Estimated by a model fitted to DFT

compound  functional  remark  result
YGe3(010) [Cmcm]/SrCN2(01-12) [R-3m] stack  ML-estimated r²SCAN+rVV10  this method failed a lab check: work of separation  interface separation energy 1.19 J m-2
R-3 ZnSnF6(01-12) on P3121 GaPO4(0001)  ML-estimated r²SCAN+rVV10  -  interface separation energy 0.77 J m-2
RuSb2(110) [Pnnm]/GaBO3(10-11) [R-3c] stack  ML-estimated r²SCAN+rVV10  -  interface separation energy 0.53 J m-2
Mo3Si(100) [Pm-3n]/WC(11-20) [P-6m2] stack  ML-estimated r²SCAN+rVV10  -  interface separation energy 5.55 J m-2
Ir2Si(001) [Pnma]/Sr2Ge(100) [Pnma] stack  ML-estimated r²SCAN+rVV10  this method failed a lab check: work of separation  interface separation energy 2.05 J m-2
Ni2B(112)/Ni(111) interface  ML-estimated r²SCAN+rVV10  this method has passed no lab check, and failed one on pairs that react  work of interfacial separation per unit area 4.22 J m-2
Fm-3m Ni(100) on F-43m ZnTe(110)  ML-estimated r²SCAN+rVV10  this method failed a lab check: work of separation  interface separation energy 1.76 J m-2
P4/nmm Ta2Se(001) on Pmn21 Ag3PS4(100)  ML-estimated r²SCAN+rVV10  this method failed a lab check: work of separation  interface separation energy 0.43 J m-2